Q: What does ML-r²SCAN give for the orthorhombic Ga2PdSr(041) surface (Cmcm)?
A: The E_vac − EF is 3.39 eV.

Task: estimate the ML-PBEsol result for the (010) surface of RuCuZnAl (Pmmm).
Answer: E_vac − EF 4.50 eV

Q: What does ML-r²SCAN give for the monoclinic Ba3Cd3Ni(20-1) surface (C2/m)?
A: The E_vac − EF is 2.23 eV.

Task: estimate the ML-r²SCAN+rVV10 result for the (110) surface of Lu6Ta2N (Fm-3m).
Answer: E_vac − EF 3.39 eV

Q: What does ML-PBEsol give for the tetragonal ordered Nb0.5Ta0.5Ga(211) surface (P4/mmm)?
A: The E_vac − EF is 4.22 eV.

Q: What does ML-r²SCAN give for the tetragonal C2Si2Th3(001) surface (I4/mmm)?
A: The E_vac − EF is 2.98 eV.

Q: What does ML-r²SCAN+rVV10 give for the hexagonal ordered Hf0.25Zr0.75(10-10) surface (P6/mmm)?
A: The E_vac − EF is 3.72 eV.

Task: estimate the ML-r²SCAN result for the monoclinic BPd4Se(110) surface (C2/m).
Answer: E_vac − EF 4.80 eV